Neural-network predictions for materials that may not exist (not first-principles results).

With ML-r²SCAN+rVV10, we obtain for melt-quenched amorphous Hf₀.₄₈Ta₀.₃₃In₀.₁₉O₂.₀₇ (remark: a learned potential made the glass) a material density of 8.52 g cm⁻³.